Every entry in this file is a machine-learned estimate of what the listed functional would return, not a calculated or measured result. Some random noise has been added.

For the energy of segregation (dopant at the optimal interface site minus dopant in the semiconductor) for Ru on Ge(001) with an extra Ru atom between lattice sites at the interface (remark: an idealized interface), the ML-predicted r2SCAN value is about -2.46 eV.
Result for the Zr2Si/Ge(001) heterointerface hosting an extra Cu atom between lattice sites (remark: an idealized interface), ML-predicted r2SCAN level, solute segregation energy (energy with the dopant at its preferred interface site less that with it in the semiconductor): about -1.5 eV.
What does ML-predicted r2SCAN give for the energy of segregation (dopant at the optimal interface site minus dopant in the semiconductor) of Si on the Ge sublattice at the interface that Ge(111) forms with Ni2Si (remark: an idealized interface)? about -0.18 eV.
Using ML-predicted r2SCAN, we find that the interface segregation energy (lowest-energy interface site minus semiconductor bulk site) for the Na/Si(001) heterointerface hosting one Ge atom in place of a host Si atom (remark: an idealized interface) is about -0.5 eV.
ML-predicted r2SCAN puts the segregation energy (energy change on moving the dopant from inside the semiconductor to its most stable interface site) for the Ga-on-Si substitution located at the SiGe(110)/Tl (hcp) boundary (remark: an idealized interface) at -0.7 eV.
According to ML-predicted r2SCAN, the bulk-to-interface transfer energy (dopant energy at the best interface site minus that in the semiconductor) for an interstitial Pd atom at an interface site in the Mo8P5/Si(111) stack (remark: an idealized interface) equals -1.35 eV.
The value we adopt for the ML-predicted r2SCAN segregation energy per dopant atom of one Na atom in an interstitial position where Ni2Ga3 meets Si(110) (remark: an idealized interface) is -1.8 eV.
If ML-predicted r2SCAN is used for In at a site normally held by Ge at the junction of CoSi (FeSi type) and Ge(111) (remark: an idealized interface), the resulting interfacial segregation energy is about -1.5 eV.
We consider the PdIn/SiGe(001) interface with a substitutional Sn atom (remark: an idealized interface), for which the ML-predicted r2SCAN dopant segregation energy (best interface site relative to the semiconductor interior, negative if the interface is preferred) is about -0.3 eV.
The ML-predicted r2SCAN prediction for the interfacial segregation energy (energy at the preferred interface site, taking the semiconductor interior as zero) of one H atom in an interstitial position at the interface that Ge(001) forms with Ta (remark: an idealized interface) is -1.40 eV.
The ML-predicted r2SCAN data give the segregation energy (minimum dopant energy over interface sites minus its energy within the semiconductor) for a substitutional N atom at the junction of C49-TiSi2 and SiGe(001) (remark: an idealized interface) as -3.7 eV.
For one S atom in place of a host Si atom at the plane of contact between Ru and Si(110) (remark: an idealized interface), the segregation energy at the ML-predicted r2SCAN level of theory is -1.9 eV.
At the ML-predicted r2SCAN level, the dopant segregation energy for P on a host lattice site at the interface between Y5Ge3 and Si(001) (remark: an idealized interface) is about -1.08 eV.
System: an interface between Ti2Cu3 (relaxed from COD 1525232) and Si(001) containing substitutional B on the Si site (remark: an idealized interface); functional: ML-predicted r2SCAN; segregation energy per atom (most stable interface position minus a position inside the semiconductor): -1.6 eV.
